Estimates for ideal, clean interfaces

Os(0001) deposited on Ru5Si3(100) by ML-estimated r2SCAN+rVV10 → work of separation per unit area 5.08 J m-2
Pm-3m YMg(111) on Im-3m W(111) by ML-estimated r2SCAN+rVV10 → work of separation per unit area 3.54 J m-2
Cu3Au(111) on top of ZrSi(111) (FeB type) by ML-estimated r2SCAN+rVV10 (remark: this method has passed no lab check, and failed one on pairs that react) → interface separation energy 2.75 J m-2
AgGaSe2(101) deposited on Cu2O(110) by ML-estimated r2SCAN+rVV10 → work of separation per unit area 1.01 J m-2